Machine-learning estimates, not calculations

beta-Si3N4, one P atom in place of a host N atom paired with Br substituting for N at nearest-neighbour distance by ML-predicted HSE06 (remark: shallow levels aren't counted) -> 0/-2 charge-state transition energy above the VBM 5.1 eV
monoclinic HfO2, complex of Si at a site normally held by O and a single Lu atom replacing Hf at nearest-neighbour separation by estimated HSE06 (remark: shallow levels aren't counted) -> transition level above valence band (+1/0) 3.19 eV
monoclinic ZrO2, Ba atom occupying a Zr site next to a Cu atom occupying a Zr site by ML-predicted HSE06 -> binding energy (positive if they attract) (Ba_Zr(-2) + Cu_Zr(-2) → Ba_Zr–Cu_Zr(-4)) 0.11 eV
WSe2 in P63/mmc, Pt migration by the interstitial mechanism, bulk 2H, charge +2 by ML-predicted r2SCAN -> long-range migration barrier 1.43 eV
hexagonal La2O3, Te on O's site next to interstitial O by ML-estimated HSE06 -> binding energy (positive if they attract) (Te_O(+2) + O_i(0) → Te_O–O_i(+2)) 1.7 eV
CuAu-type InGaAs2, Sc on Ga's site next to a vacancy of Ga, an ordered alloy by surrogate HSE06 -> energy released by the reaction Sc_Ga(0) + v_Ga(-2) → Sc_Ga–v_Ga(-2) 0.14 eV
α-Al2O3, nearest-neighbor pair of a Mo_Al substitution and substitutional Fe on the Al sublattice by ML-HSE06 (remark: shallow levels aren't counted) -> transition level for -3/-4 relative to the VBM 8.06 eV
silicon, Zn_Si-Na_i pair by ML-HSE06 (remark: shallow levels aren't counted) -> transition level above valence band (0/-1) 0.26 eV
α-quartz SiO2, Se_O-O_i complex by surrogate HSE06 -> neutral complex dissociation energy 2.48 eV
bixbyite In2O3, nearest-neighbor pair of an extra, interstitial Fe atom and C at an O site by ML-HSE06 -> binding energy with pair and constituents neutral 1.06 eV
h-BN in P63/mmc, Zn substituting for B paired with a Co atom at an interstitial site by ML-HSE06 (remark: shallow levels aren't counted) -> position of the +1/0 level above the VBM 2.29 eV
SiC in P63mc, Ru(Si) diffusing via V(Si) [0], 4H by ML-r2SCAN -> migration energy 4.68 eV
tetragonal SrTiO3 in I4/mcm, C_O-In_Ti pair by surrogate HSE06 -> neutral binding energy 2.32 eV
MgO in Fm-3m, Ni at an interstitial site immediately neighbouring a single B atom replacing Mg by surrogate HSE06 (remark: shallow levels aren't counted) -> thermodynamic +2/+1 level above the valence band 3.23 eV
bixbyite Y2O3, Si on the Y sublattice with Ti at a site normally held by Y as its nearest neighbour by ML-predicted HSE06 (remark: shallow levels aren't counted) -> transition level for +2/+1 relative to the VBM 3.73 eV
wurtzite GaN, P_N substitution beside lanthanum in place of one gallium atom by surrogate HSE06 -> equilibrium binding energy at mid-gap -0.38 eV